Calculated results with some random noise added

formula  space group  case  method  remark  result
wurtzite aluminum nitride  -  lithium–carbon defect pair (Li_Al–C_N)  approximate HSE  C_N–Li_Al(+4) can rearrange into a lower defect; C_N–Li_Al(+4) may not be converged; C_N–Li_Al(+3) can rearrange into a lower defect; C_N–Li_Al can rearrange into a lower defect  (4+/3+) transition level above the valence band 0.77 eV
Y2O3  Ia-3  Ta migration by the interstitial mechanism, bixbyite, charge +2, unpaired electrons: 3  approximate r²SCAN  If the spin changes on the way, to 1 unpaired electrons, the barrier in r2SCAN could be as low as 2.12 eV; If the spin changes on the way, to 1 unpaired electrons, the barrier in HSE06 could be as low as 2.26 eV  three-dimensional migration energy 2.01 eV
monoclinic HfO2  P21/c  Nb on Hf's site next to interstitial H  approximate HSE  -  Eb (energy cost of separating the pair) for neutral defects 2.24 eV
carbon  Fd-3m, cubic  beryllium–boron defect pair (Be_C–B_C)  approximate HSE  -  Eb (energy cost of separating the pair) for B_C (q = -1) + Be_C (q = -1) → (B_C-Be_C) (q = -2) -1.46 eV
IGZO  P2/m, monoclinic  zinc–magnesium defect pair (Zn_Ga–Mg_Zn), long-range-ordered alloy  approximate HSE  -  (0/-) acceptor level above the valence band 0.64 eV
beta-silicon nitride  -  silicon–nitrogen divacancy (V_Si–V_N)  approximate HSE  v_Si can rearrange into a lower defect  Eb (energy cost of separating the pair) for neutral defects 5.86 eV
hexagonal gallium(III) nitride  -  fluorine–vacancy defect pair (F_i–V_Ga)  approximate HSE  v_Ga–F_i(0) can rearrange into a lower defect; v_Ga–F_i can rearrange into a lower defect; F_i can rearrange into a lower defect  Eb (energy cost of separating the pair) for V_Ga (q = +1) + F_i (q = -1) → (V_Ga-F_i) (q = 0) 3.09 eV
zinc-blende gallium(III) arsenide  -  boron–vacancy pair moving on the gallium sublattice, q = -3  approximate r²SCAN  -  three-dimensional migration energy 2.68 eV
monoclinic ZrO2  P21/c  F on O's site next to Ga on Zr's site  approximate HSE  -  Eb (energy cost of separating the pair) for neutral defects 4.57 eV
4H-silicon carbide  -  scandium–nitrogen defect pair (Sc_Si–N_C)  approximate HSE  -  Eb (energy cost of separating the pair) for EF at midgap 1.2 eV
zinc-blende aluminum arsenide  -  antimony interstitial migration, q = -1  approximate HSE  In r2SCAN a form with the displaced host atom further from the guest, or the host further rearranged, lies up to 0.6 eV below the lowest compact form  three-dimensional migration energy 0.94 eV
ordered Hf0.5Zr0.5O2  Pc, monoclinic  tungsten–fluorine defect pair (W_Hf–F_O), long-range-ordered alloy  approximate HSE  -  (3+/2+) triple donor level above the valence band 2.82 eV
tetragonal STO  -  zirconium interstitial migration, q = +4  approximate r²SCAN  -  three-dimensional migration energy 2.61 eV
bixbyite indium(III) oxide  -  tungsten–nitrogen defect pair (W_In–N_O)  approximate HSE  the host may rearrange around N_O–W_In(+5); N_O–W_In(+5) may not be converged  (5+/4+) transition level above the valence band 0.33 eV
theta-aluminum oxide  -  vacancy–gallium defect pair (V_O–Ga_Al)  approximate HSE  Ga_Al–v_O(+2) has rearranged away from the named sites  Eb (energy cost of separating the pair) for Ga_Al (q = 0) + V_O (q = +2) → (Ga_Al-V_O) (q = +2) 0.09 eV
alpha-quartz silicon dioxide  -  zirconium–phosphorus defect pair (Zr_Si–P_Si)  approximate HSE  -  Eb (energy cost of separating the pair) for EF at midgap 0.02 eV
cubic indium(III) phosphide  F-43m, cubic  vacancy–beryllium defect pair (V_In–Be_In)  approximate HSE  Be_In–v_In(0) can rearrange into a lower defect; the host may rearrange around Be_In–v_In(0); Be_In–v_In can rearrange into a lower defect; v_In(0) can rearrange into a lower defect; the host may rearrange around v_In(0); v_In can rearrange into a lower defect  Eb (energy cost of separating the pair) for Be_In (q = -1) + V_In (q = 0) + h⁺ → (Be_In-V_In) (q = 0) 2.28 eV
rutile stannic oxide  P42/mnm, tetragonal  tantalum–nitrogen defect pair (Ta_Sn–N_O)  approximate HSE  N_O–Ta_Sn(+6) may not be converged; the host may rearrange around N_O–Ta_Sn(+6); N_O(+5) can rearrange into a lower defect; N_O(+5) may not be converged; the host may rearrange around N_O(+5)  Eb (energy cost of separating the pair) for N_O (q = +5) + Ta_Sn (q = +1) → (N_O-Ta_Sn) (q = +6) -0.38 eV
diamond-cubic germanium  -  indium–vacancy pair (V_Ge–In_Ge)  approximate HSE  -  Eb (energy cost of separating the pair) for In_Ge (q = -1) + V_Ge (q = -2) → (In_Ge-V_Ge) (q = -3) 0.89 eV
cubic cadmium telluride  -  interstitial hydrogen atom  approximate HSE  -  (+/-) transition level above the valence band 1.66 eV
rutile GeO2  P42/mnm  Sb on Ge's site next to a vacancy of O  approximate HSE  -  (3+/+) transition level above the valence band 1.64 eV
hexagonal lanthana  -  beryllium–vacancy pair moving on the lanthanum sublattice, q = -4  approximate r²SCAN  The guest and the vacancy have formal charges of one sign, so they may repel, and be kept together only by the definition  migration energy barrier Em parallel to the (0 0 1) plane 1.02 eV
silicon-I  -  germanium–gold defect pair (Ge_Si–Au_Si)  approximate HSE  at or just beyond a band edge in HSE06  (2+/+) double donor level above the valence band -0.38 eV
CuAu-I ordered In0.5Ga0.5As  -  tellurium–sulfur defect pair (Te_As–S_As), long-range-ordered alloy  approximate HSE  -  Eb (energy cost of separating the pair) for neutral defects -0.6 eV